Predictions of a model fitted to DFT for possibly hypothetical materials

| crystal | symmetry | system | theory | remark | result |
|---|---|---|---|---|---|
| CdSiAsSb | #24 | Sb-on-As antisite defect, in the growth limit that most favours this defect | ML-r2SCAN with HSE06 band edges | further charges may be stable | midgap formation energy 0.0 eV |
| amorphous 43Lu₂O₃-38Ta₂O₅-19Y₂O₃ (mol%) | - | - | ML-r2SCAN+rVV10 | a learned potential made the glass | gravimetric density 8.2 g/cm^3 |
| Ba₄MgIn₂ | #166 | - | ML-DFT (r2SCAN) | - | formation enthalpy -0.3 eV atom⁻¹ |
| Ga₄Pt₃ | #139 | (103) slab | ML-DFT (r2SCAN) | - | work function 4.5 eV |
| Hg₀.₅Mg₀.₅Te/CdS₀.₁₈₇₅Te₀.₈₁₂₅, (110) orientation, at the in-plane lattice constant of CdTe | - | - | ML-HSE06 + spin-orbit coupling | this method failed a lab check | valence band offset Ev(Hg₀.₅Mg₀.₅Te) − Ev(CdS₀.₁₈₇₅Te₀.₈₁₂₅) 0.0 eV |
| amorphous Ge₄₄Te₅₆ | - | - | ML-r2SCAN+D3 | a learned potential made the glass | formation energy per atom 0.0 eV atom⁻¹ |
| Sr₂Zn₂O₂SeS | #156 | K substitutional on Sr, in the growth limit that most favours this defect | ML-r2SCAN with HSE06 band edges | further charges may be stable | midgap formation energy 0.6 eV |
| amorphous Si75Fe25 oxynitride with 53% N | - | - | ML-r2SCAN+rVV10 | a learned potential made the glass | E 152 GPa |
| HgMnSe₂ | #166 | (0001) slab | ML-rev-vdW-DF2 | - | work function 5.1 eV |
| CdZnTe₂ | #122 | (211) slab, from the bulk band edges | ML-r2SCAN+rVV10 | - | ionisation energy 5.5 eV |
| MgAu₂SnN₄ | #121 | (001) slab | ML-DFT (r2SCAN) | - | surface energy per unit area 0.9 J m⁻² |
| β-AlGaO3/β-In0.25Ga1.75O3 on β-AlGaO3(−201) | - | - | an ML model of a dielectric-dependent hybrid + spin-orbit coupling | this method failed a lab check | conduction band offset Ec(β-In₀.₂₅Ga₁.₇₅O₃) − Ec(β-AlGaO₃) -1.0 eV |
| Mg₅TaAs₃N | #22 | - | ML-DFT (r2SCAN) | - | estimated bandgap energy 0.0 eV |
| Sn(100) (I4₁/amd)/CaAgAs(101̄0) (P6̄2m) | - | - | ML-r2SCAN+rVV10 with HSE06 band edges | this method failed a lab check | n-type Schottky barrier height 0.1 eV |
| Cu₃Au(111)/diamond-type C(111) | - | - | ML-r2SCAN+rVV10 with HSE06 band edges | - | n-type Schottky barrier height 3.8 eV |
| BiGaO₃/NaSbO₃, (001) orientation, at the in-plane lattice constant of SrZrO₃ | - | - | an ML model of a dielectric-dependent hybrid + spin-orbit coupling | this method failed a lab check | conduction band offset Ec(NaSbO₃) − Ec(BiGaO₃) -1.6 eV |
| Zr₂Rh/c-BN(110) | - | - | ML-r2SCAN with HSE06 band edges | this method failed a lab check | n-type Schottky barrier height 3.2 eV |
| K₃PbIrCl₈ | #31 | - | ML-r2SCAN+rVV10 | - | shear modulus μ 9 GPa |
| Pt₂ZrO₆ | #31 | - | ML-DFT (r2SCAN) | - | estimated bandgap energy 0.9 eV |
| amorphous Si₀.₈₈Mg₀.₁₂O₁.₀₄N₀.₅₆ | - | - | an ML model of a learned potential | - | specific mass 2.6 g/cm^3 |
| NiNbO₄ | #109 | - | ML-r2SCAN+U | - | direction-averaged coefficient of linear thermal expansion (CLTE) at 300 K 6 10⁻⁶/K |
| MgFeF4 | Cmmm | (010) surface, from the bulk band edges | ML-r2SCAN+U | - | ionisation energy 6.0 eV |
| Mg3Ga6Al | Immm | - | ML-DFT (r2SCAN) | - | shear modulus μ 17 GPa |
| HfCuGe | P-6m2 | (11-22) surface | ML-DFT (r2SCAN) | - | work function 4.2 eV |